Learned estimates of DFT results for possibly hypothetical materials.

Q: What does ML-r²SCAN give for a crystalline Ru3Ir/a-ZrO2 stack, interfacial oxygen 4.5 nm⁻² (remark: a learned potential made the glass; this method failed a lab check)?
A: The effective work function (EWF) is 5.20 eV.